Neural-network predictions for materials that may not exist (not first-principles results):

When Ti3Au5 (P4/mmm) is calculated with ML-r2SCAN, the DOS at EF is 0.54 per eV per atom. When Ba2ScMg6 (P6/mmm) is calculated with ML-r2SCAN, the DOS at EF is 0.8 per eV per atom.